crystal & theory & remark & formation energy E$_{f}$ [eV atom⁻¹] \\
\hline
amorphous B$_{89}$N$_{11}$ & ML-r2SCAN & a learned potential made the glass & -0.14 \\
amorphous Si$_{6}$B$_{53}$N$_{10}$H$_{31}$ (at.%, ρ = 2.345 g/cm³) & ML-r²SCAN+rVV10 & a learned potential made the glass & -0.02 \\
amorphous (HfO$_{2}$)$_{0.604}$(ZrO$_{2}$)$_{0.25}$(SnO$_{2}$)$_{0.104}$(Al$_{2}$O$_{3}$)$_{0.042}$ & ML-r²SCAN+rVV10 & a learned potential made the glass & -3.48 \\
amorphous Si82Ga10B8 oxynitride with 63% N & ML-r²SCAN+rVV10 & a learned potential made the glass & -1.59 \\
amorphous (HfO$_{2}$)$_{0.663}$(ZrO$_{2}$)$_{0.204}$(TiO$_{2}$)$_{0.112}$(Al$_{2}$O$_{3}$)$_{0.02}$ & ML-r²SCAN+rVV10 & a learned potential made the glass & -3.65 \\
amorphous Ge$_{8}$Si$_{30}$Te$_{62}$ & ML-r²SCAN+rVV10 & a learned potential made the glass & 0.04 \\
amorphous Cu52Ti39Nb9 oxide & ML-r²SCAN+rVV10 & a learned potential made the glass & -2.39 \\
amorphous Al84Ni16 & ML-r2SCAN & a learned potential made the glass & -0.13 \\
amorphous Al36Sb30Zn26Sn8 oxide & ML-r²SCAN+rVV10 & a learned potential made the glass & -2.16 \\
amorphous Sn68Te26Zn6 oxide & ML-r²SCAN+rVV10 & a learned potential made the glass & -1.60 \\
amorphous B$_{5}$C$_{88}$N$_{7}$ (ρ = 3.268 g/cm³) & ML-r²SCAN+rVV10 & a learned potential made the glass & 0.51 \\
amorphous Ti77Zr23 oxide & ML-r²SCAN+rVV10 & a learned potential made the glass & -3.39 \\
amorphous Al55Y36Ta9 oxynitride with 24% N & ML-r²SCAN+rVV10 & a learned potential made the glass & -2.95 \\
amorphous Fe63B27Mo10 & ML-r2SCAN & a learned potential made the glass & 0.03 \\
amorphous Te83La17 oxide & ML-r²SCAN+rVV10 & a learned potential made the glass & -1.53 \\
amorphous Ge$_{37}$Si$_{33}$Te$_{10}$S$_{20}$ & ML-r²SCAN+rVV10 & a learned potential made the glass & -0.03 \\
amorphous (GeO$_{2}$)$_{0.93}$(TiO$_{2}$)$_{0.07}$ & ML-r²SCAN+rVV10 & a learned potential made the glass & -1.81 \\
amorphous Si77Al23 oxide & ML-r²SCAN+rVV10 & a learned potential made the glass & -2.99 \\
amorphous YTaON (18.3 at.% Y, 16.9 at.% Ta, 55.1 at.% O and 9.7 at.% N) & ML-r²SCAN+rVV10 & a learned potential made the glass & -3.21 \\
amorphous (Al$_{2}$O$_{3}$)$_{0.325}$(ZnO)$_{0.596}$(TiO$_{2}$)$_{0.079}$ & ML-r²SCAN+rVV10 & a learned potential made the glass & -2.58 \\
amorphous Al42Mo38B20 oxynitride with 49% N & ML-r²SCAN+rVV10 & a learned potential made the glass & -1.85 \\
amorphous Fe64Ni15Si21 & ML-r2SCAN & a learned potential made the glass & -0.10 \\
amorphous Hf$_{26}$As$_{30}$Te$_{9}$Se$_{35}$ & ML-r²SCAN+rVV10 & a learned potential made the glass & -0.80 \\
amorphous Ga16Te34Ag50 & ML-r²SCAN+rVV10 & a learned potential made the glass & -0.03 \\
amorphous Fe81B12Si7 & ML-r2SCAN & a learned potential made the glass & 0.02 \\
amorphous Y$_{0.74}$Hf$_{0.19}$Mg$_{0.07}$O$_{0.716}$N$_{0.563}$ & ML-r²SCAN+rVV10 & a learned potential made the glass & -2.78 \\
amorphous Fe$_{48}$Co$_{29}$Ni$_{14}$P$_{9}$ & ML-r2SCAN & a learned potential made the glass & -0.03 \\
amorphous W56In25Zn19 oxide & ML-r²SCAN+rVV10 & a learned potential made the glass & -2.11 \\
amorphous (Al$_{2}$O$_{3}$)$_{0.38}$(Sc$_{2}$O$_{3}$)$_{0.34}$(La$_{2}$O$_{3}$)$_{0.28}$ & ML-r²SCAN+rVV10 & a learned potential made the glass & -3.59 \\
amorphous Sn40Ga29Zn28In3 oxide & ML-r²SCAN+rVV10 & a learned potential made the glass & -1.78 \\
amorphous (TiO$_{2}$)$_{0.8}$(GeO$_{2}$)$_{0.12}$(SiO$_{2}$)$_{0.08}$ & ML-r²SCAN+rVV10 & a learned potential made the glass & -3.07 \\
amorphous Al$_{0.8}$Y$_{0.2}$O$_{1.128}$N$_{0.248}$ & ML-r²SCAN+rVV10 & a learned potential made the glass & -2.97 \\